Machine-learning estimates, not calculations

surrogate r2SCAN+rVV10 predicts that fluorite-type PrH$_{2}$(110) grown on tetragonal Ba$_{2}$OTe(001) (remark: this method failed a lab check: work of separation) has a work of separation of 0.4 J m⁻².
surrogate r2SCAN+rVV10 gives La(001) on Mo2N(100) (anti-anatase structure) (remark: this method has passed no lab check, and failed one on pairs that react) a work of separation of 2.3 J m⁻².